Estimates for ideal, clean interfaces

| crystal | functional | remark | interfacial work of separation [J m-2] |
|---|---|---|---|
| hexagonal NbAu₂ (112̄0)/TaN (101̄1) (P6̄m2) interface | surrogate r2SCAN+rVV10 | - | 4.3 |
| L12 ScRh₃ (100)/tetragonal WO₃ (001) interface | surrogate r2SCAN+rVV10 | this method failed a lab check: work of separation | 1.9 |
| fcc Rh (100)/tetragonal BaMoO₄ (101) interface | surrogate r2SCAN+rVV10 | this method failed a lab check: work of separation | 0.9 |
| rhombohedral PtTe (0001)/triclinic Bi₄O₇ (010) interface | surrogate r2SCAN+rVV10 | this method failed a lab check: work of separation | 0.3 |
| orthorhombic ZrTe₅ (010)/bcc V (110) interface | surrogate r2SCAN+rVV10 | - | 1.9 |
| P42/mnm CrO2(110) on Pnma Ca2Si(011) | surrogate r2SCAN+rVV10 | this method failed a lab check: work of separation | 2.8 |
| orthorhombic NiSi (001)/trigonal PtSe₂ (0001) interface | surrogate r2SCAN+rVV10 | - | 1.1 |
| cubic YSb (100)/C15 MgCu₂ (111) interface | surrogate r2SCAN+rVV10 | - | 1.8 |
| hexagonal Pt₂Si₃ (101̄0)/cubic LaS (100) interface | surrogate r2SCAN+rVV10 | - | 1.7 |
| cubic LaPd₃ (110)/tetragonal CuInSe₂ (101) interface | surrogate r2SCAN+rVV10 | this method failed a lab check: work of separation | 1.9 |
| cubic Si (100)/tetragonal AgIn₅Se₈ (001) interface | surrogate r2SCAN+rVV10 | - | 1.1 |
| Cd (0001)/ζ-Fe2N-structured W₂C (111) | surrogate r2SCAN+rVV10 | this method has passed no lab check, and failed one on pairs that react | 2.2 |